These notes report only estimates from a machine-learned model of what the named methods would give, not calculations or measurements. Some random noise has been added.

Going by ML-r2SCAN, the interfacial segregation energy for one Sn atom in place of a host Si atom at the interface of NiP on Si (110) (remark: an idealized interface) should be -0.5 eV.
Note that the ML-r2SCAN segregation energy per dopant atom for a substitutional Se atom at the Ge (110) face beneath a layer of ZrPt3 (remark: an idealized interface) is -2.1 eV.
Estimated segregation energy (negative when the best interface site is more stable than a site inside the semiconductor) for a single Cu interstitial in the interfacial region of Hf5Ge3 (Mn5Si3 type)/Si (110) (remark: an idealized interface) (ML-r2SCAN): about -1.19 eV.
What does ML-r2SCAN give for the best-site segregation energy (interface minus semiconductor interior) of the Zn_i defect placed at the MoSi2-on-Ge (100) interface (remark: an idealized interface)? about -2.2 eV.
ML-r2SCAN predicts the interfacial segregation energy (energy at the preferred interface site, taking the semiconductor interior as zero) for Pd on Ge (100) with an interstitial Ta atom at the interface (remark: an idealized interface) to be -3.32 eV.
The ML-r2SCAN result for the interfacial segregation energy of the amorphous Al0.6Ti0.4O1.7/Si (100) interface with a substitutional S atom (remark: an idealized interface; a learned potential made the glass) is -1.3 eV.
Next is Sn on a host lattice site at the plane of contact between Sc and Si (100) (remark: an idealized interface), where ML-r2SCAN puts the segregation energy (final minus initial energy as the dopant leaves the semiconductor interior for the best interface site) at -0.6 eV.
Entry for S on the Si sublattice at the interface of Nb3Pt on Si (110) (remark: an idealized interface): ML-r2SCAN dopant segregation energy (best interface site relative to the semiconductor interior, negative if the interface is preferred) = -2.8 eV.
The ML-r2SCAN prediction for the interface segregation energy of interstitial Al placed at the ErSi-on-Si (110) interface (remark: an idealized interface) is -1.55 eV.
We consider Zn substituting for Si at the boundary between Si (100) and a film of Gd (remark: an idealized interface), for which the ML-r2SCAN minimum segregation energy (interface minus semiconductor interior, at the most favourable site) is about -1.9 eV.
We consider one Mn atom in an interstitial position in the interfacial region of Be (hcp)/SiGe (100) (remark: an idealized interface), for which the ML-r2SCAN segregation energy is -2.77 eV.
Within ML-r2SCAN, the segregation energy (minimum dopant energy over interface sites minus its energy within the semiconductor) for an interface between amorphous La0.6Sc0.4O1.5 and SiGe (100) containing interstitial F (remark: an idealized interface; a learned potential made the glass) comes to -1.96 eV.
The value we adopt for the ML-r2SCAN interface segregation energy of an extra Ta atom between lattice sites placed at the NbGa3-on-SiGe (100) interface (remark: an idealized interface) is -3.0 eV.
The interfacial dopant segregation energy obtained with ML-r2SCAN for N at an interstitial site at the interface between VGe2 and Si (111) (remark: an idealized interface) is -1.9 eV.
Next is a substitutional Be atom at the buried interface of Sr-covered Si (111) (remark: an idealized interface), where ML-r2SCAN puts the interfacial dopant segregation energy at -1.61 eV.
